Calculated results with some random noise added

We ran approximate HSE on the complex formed by a substitutional Mg impurity at the Si site and a substitutional F impurity at the O site (MgSi–FO) in alpha-quartz silicon(IV) oxide [P3221, trigonal] and found that its binding energy E_b for (F_O–Mg_Si)′ from F_O^{•} + Mg_Si′′ (isolated defects minus complex) is 4.16 eV.
When Nb on Hf's site next to Si on Hf's site in monoclinic HfO2 [P21/c] is calculated with approximate HSE, the binding energy E_b for (Nb_Hf–Si_Hf)^{•} from Nb_Hf^{•} + Si_Hf^{×} (isolated defects minus complex) is 0.73 eV.